Pt (001)/HfGeO4 (112) (scheelite type) interface / ML-r²SCAN+rVV10 with HSE06 band edges / n-type Schottky barrier height 3.30 eV
a-As30Te46Se24 / ML-r2SCAN (remark: a learned potential made the glass) / static dielectric constant 21.6
MgGe2O5 (space group P-1), scandium substituting for magnesium / ML-r²SCAN with HSE06 band edges (remark: further charges may be stable) / E(1+/0) - E_VBM 4.61 eV
Mg6RhAu3 (space group P21/c) / ML-r2SCAN / plasma frequency ω_p 4.47 eV
Ag3PS4 (silver tetrathiophosphate) (space group Pmn21), arsenic substituting for sulfur, under the most favorable growth conditions for the defect / ML-r²SCAN with HSE06 band edges (remark: further charges may be stable) / E_form (E_F at midgap) 1.16 eV
solid solution of hydrogen in nickel at a temperature of 400 K / ML-r2SCAN / grain-boundary segregation free energy ΔG_seg -0.32 eV
InAl4As5 (space group P21) / ML-HSE06 / estimated VBM–CBM gap 2.24 eV
TlF3 (space group Pnma) / ML-HSE06 / optical dielectric constant 3.17
Tm3ScS6 (space group C2/m), interstitial scandium / ML-DD-RSH-CAM (remark: further charges may be stable; 4f levels left out) / E(1+/0) - E_VBM 2.71 eV
HfVSi2O7 (space group C2), hafnium vacancy (Vac_{Hf}) diffusion, ion charge: 3, path: the easiest / ML-r²SCAN+U on a learned potential's paths / barrier height for migration 3.01 eV
SrNiMg2 (space group Cmcm) / ML-r²SCAN+rVV10 / compression modulus 37.2 GPa
Nb2IrB2 (space group Immm) / ML-r2SCAN / orientation-averaged linear expansion coefficient α(300 K) 5.9 ppm/K
orthorhombic SrZnO2 (001)/cubic Ge (110) junction / ML-r²SCAN+rVV10 with HSE06 band edges / valence band offset ΔE_v (positive if lower in Ge) -3.39 eV
Al2Fe3Si4IrOs6 (space group P1) / ML-r2SCAN / shear modulus of elasticity 121 GPa
InGaSb (31.25% In)/AlAsSb (68.75% Sb) heterojunction, (110) orientation, at the in-plane lattice constant of InP / ML-HSE06 with spin–orbit coupling (remark: this method failed a lab check) / conduction band offset ΔE_c (positive if lower in In0.3125Ga0.6875Sb) 0.22 eV
TiCrAu2 (space group P-3m1), (01-12) surface / ML-r2SCAN / work function Φ 4.38 eV
InGaAs (68.75% In)/In0.3125Al0.6875As0.9375Sb0.0625 heterojunction, (001) orientation, at the in-plane lattice constant of In0.625Al0.375As / ML-HSE06 with spin–orbit coupling (remark: this method failed a lab check) / conduction band offset ΔE_c (positive if lower in In0.6875Ga0.3125As) 0.84 eV
a-Sb32B12Te56 / ML-r2SCAN (remark: a learned potential made the glass) / static dielectric constant 33.2
IrO2 in contact with H-terminated diamond (001) / ML-r2SCAN / interfacial energy γ 1.32 J/m2
Fe3In2 (space group P-3m1), (10-11) surface / ML-r2SCAN / surface energy γ 1.15 J/m2
Hf4AgSn2IrS11(10-17) surface (space group R-3m) / ML-r2SCAN / surface energy γ 0.41 J/m2
As2OF8 (space group Cc) / ML-r²SCAN+U+rVV10 / heat of formation -2.09 eV atom⁻¹
body-centered cubic tantalum metal, isolated Mg solute atom / ML-r2SCAN / solution energy relative to the elemental solute 1.17 eV
LiBe2GaSe4 (space group I-42m) / ML-r²SCAN+rVV10 / CBM effective mass 0.42 mₑ